Within ML-r²SCAN+rVV10 with HSE06 band edges, the hexagonal AlN(11-20)/cubic CdS(110) heterojunction is found to have a valence-band offset (AlN minus CdS) of -0.7 eV. Within an ML model of the study of a defect (r²SCAN+rVV10, against HSE06's band edges), H in an interstitial position in CdZn2BaTe4 in I-42m (remark: further charges may be stable) is found to have a mid-gap defect formation energy in the most favourable chemical-potential limit of 1.7 eV. AgIn2Se4(112) surface in I-4 was studied in ML-r²SCAN+rVV10, where its specific surface energy equals 0.4 J/m². Within ML-r²SCAN, Pa12Sb2MoWO41 in C2 is found to have a total (electronic + ionic) dielectric constant of 27.